{"formula": "NiIrCl5", "sg": "Fddd", "case": "(110) surface, from the bulk band edges", "xc": "ML-DFT-HSE06", "E_vac − E_VBM [eV]": 7.7}
{"formula": "ScSbO4", "sg": "P2/c", "case": "(011) surface, from the bulk band edges", "xc": "ML-DFT-r2SCAN", "E_vac − E_VBM [eV]": 7.2}
{"formula": "ZnBeCr4S8", "sg": "F-43m", "case": "(100) surface, from the bulk band edges", "xc": "ML-DFT-HSE06", "E_vac − E_VBM [eV]": 6.7}
{"formula": "(130)-oriented ordered Sr0.5Ca0.5HfO3 surface", "sg": "Pmc2_1", "case": "from the bulk band edges", "xc": "ML-DFT-HSE06", "E_vac − E_VBM [eV]": 6.5}